1. YRhZnP₂ in P3m1: ML-DFT (r2SCAN) Poisson's coefficient ν 0.332
2. ZnAl2Te4 in I-4: ML-r2SCAN+rVV10 and r2SCAN maximum longitudinal piezoelectric strain constant 1.3 pC/N
3. Ba2OsSnC in P4/mmm: ML-r2SCAN+rVV10 reflectivity at 450 nm 39.8 %
4. non-crystalline Hf₀.₅₈Ti₀.₂₂Y₀.₂Ox: ML-r2SCAN+rVV10 (remark: a learned potential made the glass) average distance between bonded atoms 2.120 angstrom
5. HgSn2As in P21/m: ML-r2SCAN+rVV10 estimated E_g^SOC 0.00 eV
6. Nb₄Rh₅Bi₅ in I4̄: ML-hybrid DFT (HSE06) estimated smallest direct gap including spin–orbit coupling (SOC) 1.44 eV
7. SbSeI in Pnma: ML-r2SCAN+rVV10 E_CB2 − E_CB1 0.03 eV
8. Na₂Pt₃Sb₂O₁₂ in P1̄, at a temperature of 300 K: ML-DFT (r2SCAN) frequency at which the normalised accumulated lattice thermal conductivity reaches 50% 60.7 cm^-1
9. Zr₈Ta₄B₁₁ in Cm: ML-DFT (r2SCAN) ρλ product along the least favorable axis 34.1 ×10⁻¹⁶ Ω m²
10. Cu3Al7 in C2/m: ML-DFT (r2SCAN) N(E_F) 0.302 per eV per atom
11. Na₅(PtO₄)F₂ in Pmm2: ML-DFT (r2SCAN) Im ε_inter at ħω = 5 eV 1.14
12. Ca₄Al₆PoS₁₂ in I4̄3m: ML-r2SCAN with spin–orbit coupling r2SCAN E_g w/ SOC 3.21 eV
13. Zn₂Si₃O₈ in Cm, at a temperature of 300 K: ML-DFT (r2SCAN) volumetric heat capacity at constant volume 2.27 MJ/(m³ K)
14. Ti3Fe2Re in P4/mmm: ML-DFT (r2SCAN) real part ε_1 of the complex permittivity for 633 nm light 7.5
15. NdZn3Te in I4mm: ML-DFT (PBEsol) (remark: 4f moments left out) net spin moment 0.000 μB per atom
16. TeO₃ in P4/ncc: ML-r2SCAN shifted to the HSE06 gap n(589 nm) 2.08